Estimates only: a machine-learned model predicted what each named method would give, and no value below is a calculation or measurement. Some random noise has been added.

Note on a layer of Y(0001) on a substrate of tetragonal zirconia-type ZrO2(001) with 1.1e15 H atoms per square centimetre sandwiched between them (remark: this method failed a lab check: a work of adhesion's change between two substrates): relaxed film-substrate work of separation with ML-predicted r2SCAN+rVV10 is 2.1 J/m².
Note on a defect pair in bixbyite Sc2O3 with the Co-on-Sc substitution next to Si at a site normally held by Sc: pair binding energy (energy of the isolated neutral defects minus that of the neutral pair) with ML-predicted HSE06 is 0.4 eV.
The entry for an extra W atom between lattice sites at the junction of NiSi (MnP type) and Ge(111) (remark: an idealized interface) records the ML-predicted r2SCAN minimum segregation energy (interface minus semiconductor interior, at the most favourable site) as -2.5 eV.
In this work, the relaxed separation energy per unit area for the Pt(001)/LiNbO3(11-20) (lithium niobate structure) interface with Cl at a coverage of 0.45 ML (remark: this method failed a lab check: a work of adhesion's change between two substrates) at the ML-predicted r2SCAN+rVV10 level is about 0.4 J/m2.
System: the Au(111)-on-W2C(111) (ζ-Fe2N structure) interface carrying an amount of F equivalent to 1/2 ML (remark: this method has passed no lab check, and failed one on pairs that react); functional: ML-predicted r2SCAN+rVV10; interfacial work of separation: about 0.72 J/m2.
Result for a vacant site bordered by three Se and one N in substitutional positions in Ge (Fd-3m), ML-predicted HSE06 level, overall cluster binding energy (all species neutral, positive when more stable than the fully separated parts): 8.06 eV.
The ML-predicted HSE06 value of the pairwise binding energy for one Ag atom in place of a host Ge atom with O at a site normally held by Ge as its nearest neighbour in Ge (remark: all defects neutral) is about 1.7 eV.
Applied to substitutional Te sitting between the Na (bcc) film and the Si(001) surface (remark: an idealized interface), ML-predicted r2SCAN gives the bulk-to-interface transfer energy (dopant energy at the best interface site minus that in the semiconductor) as -3.6 eV.
For the nearest-neighbour pair of one Br atom in place of a host Si atom and a single In atom replacing Si in SiGe (F-43m), we find the ML-predicted HSE06 pair binding energy (neutral charge states, negative if unbound) to be about 0.94 eV.
Going by ML-predicted HSE06, the trapping energy (energy released when the neutral cluster binds one more neutral interstitial) for a monovacancy with three N substituted in its first shell in germanium after capturing a single Cr interstitial should be 3.1 eV.
Within the ML-predicted r2SCAN approximation, the segregation energy (negative when the best interface site is more stable than a site inside the semiconductor) for a single As atom replacing Si in the interfacial region of YRh2/Si(001) (remark: an idealized interface) takes the value -0.59 eV.
What does ML-predicted HSE06 give for the binding energy (cost of moving the two defects far apart, all species neutral) of the nearest-neighbour configuration of the Ti_i defect and La on the Al sublattice in α-Al2O3? 0.8 eV.
